Rough figures, taken from calculations and perturbed at random

Calculations on Sb atom at an interstitial site, q = +3 in quartz-type GeO2 with approximate r2SCAN yield a migration energy (along [0 0 1]) of 0.99 eV.
With approximate r2SCAN, we obtain for interstitial F atoms [-1] in zinc-blende GaSb a long-range migration barrier (in all three dimensions) of 0.41 eV.
Calculations on the Li interstitial [+1] in Y2O3 (bixbyite) with approximate r2SCAN yield a migration energy (in all three dimensions) of 0.5 eV.
With approximate r2SCAN, we obtain for Co_int with charge +1 in bulk 2H-WSe2 (unpaired electrons: 2) an energy barrier for diffusion (excluding formation) (within the (0 0 1) plane) of 0.59 eV.
With approximate r2SCAN, we obtain for C_i in the 0 charge state in BN (F-43m) (zinc-blende) a migration barrier (in all three dimensions) of 2.29 eV.
With approximate HSE06, we obtain for Sb migration by the interstitial mechanism in Al2O3 (R-3c) (corundum, charge +5) (remark: In r2SCAN a form with the displaced host atom further from the guest, or the host further rearranged, lies up to 0.7 eV below the lowest compact form) a migration energy (in all three dimensions) of 4.13 eV.
Calculations on the +2 state of diffusing Ta interstitials in germanium (unpaired electrons: 3) with approximate r2SCAN yield a migration barrier (in all three dimensions) of 0.98 eV.
With approximate r2SCAN, we obtain for potassium migration by the interstitial mechanism in C (Fd-3m) (diamond-cubic, charge +1) a hopping barrier for long-range diffusion (in all three dimensions) of 2.36 eV.
Calculations on Co interstitial in charge state 0 in AlN (wurtzite, unpaired electrons: 1) with approximate HSE06 (remark: The lowest form's or the saddle's largest moves, in the smaller cell and then in HSE06, add up to over 0.8 Å, so HSE06's value is less sure) yield a migration barrier (within the (0 0 1) plane) of 1.04 eV.
Calculations on Cl in interstitial configuration with charge +1 in CdTe (F-43m) (zinc-blende) with approximate r2SCAN yield a hopping barrier for long-range diffusion (in all three dimensions) of 0.6 eV.
With approximate HSE06, we obtain for arsenic hopping via vacancies in Si3N4 (P63/m) (β-phase, on N's site, paired with a vacancy of N, charge +1) a migration barrier (along [0 0 1]) of 4.71 eV.
Calculations on La_Zr with a neighbouring V_Zr with charge -5 in ZrO2 (monoclinic) with approximate r2SCAN yield an activation energy for migration (along [0 0 1]) of 3.15 eV.